Estimated by a model fitted to DFT

crystal & symmetry & case & method & remark & result \\
\hline
ferroelectric orthorhombic hafnium dioxide & - & (Sn_Hf + Se_O) complex & surrogate hybrid DFT (HSE06) & shallow levels aren't counted & transition level above valence band (+2/0) 1.69 eV \\
aluminium oxide (Al2O3) & R-3c & vacancy-mediated Mn diffusion on the Al sublattice, corundum, +1 charge state & ML-estimated DFT (r2SCAN) & - & migration barrier 2.76 eV \\
carborundum (SiC) & F-43m & interstitial Lu diffusion, 3C, +1 charge state & estimated DFT (r2SCAN) & - & migration barrier 1.83 eV \\